Source of all values: a machine-learned model estimating the named method's output, not calculations or measurements. Some random noise has been added.

ML-estimated r2SCAN+rVV10 puts the interfacial work of separation (both surfaces relaxed, impurity retained by the one that binds it more strongly) for Pb(001) on Fe2P-type Pd2Si(10-11) with an amount of C equivalent to 0.43 ML between them (remark: this method has passed no lab check, and failed one on pairs that react) at 1.4 J/m2.
For an overlayer of Au(111) on Mo-ended A15-type Mo3Si(001) with 6.3 atoms/nm² of S at the buried interface (remark: not checked against measurements), the relaxed separation energy per unit area expected from ML-estimated r2SCAN is 0.4 J/m2.
For a system consisting of a film of Nb(110) on GaN(10-10) (wurtzite structure) with 1.1e15 Si atoms per square centimetre at the interface (remark: this method failed its lab check), the ML-estimated r2SCAN+rVV10 relaxed work of adhesion is 2.3 J/m2.
Using ML-estimated r2SCAN, we find that the work of separation (relaxed, with the impurity staying on whichever surface gives the lower energy) for the Ba(110)/Ta2Si(112) (CuAl2 structure) interface with an amount of B equivalent to 1.25 ML (remark: not checked against measurements) is 2.24 J/m².
